Surrogate-model predictions

- P-3m1 Ag2F(10-10) on Ccce AuSn4(010): ML-r2SCAN+rVV10 W$_{sep}$ 1.09 J m-2
- C2/m As2Te3(001) on R-3c PrAlO3(01-12): ML-r2SCAN+rVV10 W$_{sep}$ 0.71 J m-2
- LaMg(110) (Pm$\bar{3}$m)/CoGe$_{2}$(111) (Cmce) interface: ML-r2SCAN+rVV10 W$_{sep}$ 2.57 J m-2
- PtSb(10$\bar{1}$0) (P6$_{3}$/mmc)/LiZn(111) (Fd$\bar{3}$m) interface: ML-r2SCAN+rVV10 W$_{sep}$ 1.61 J m-2